Formula; Symmetry; Case; Theory; Remark; Result
RuO2(101) (P42/mnm) contact on Ag2BaSnSe4(100) (I222); -; -; ML-r²SCAN+rVV10 with HSE06 band edges; this method failed a lab check; Schottky barrier Φn 0.9 eV
Mg2Zn4Cd3S9; R-3m, no. 166; S_Zn center; ML-r²SCAN with HSE06 band edges; further charges may be stable; transition level ε(0/−) measured from the VBM 1.6 eV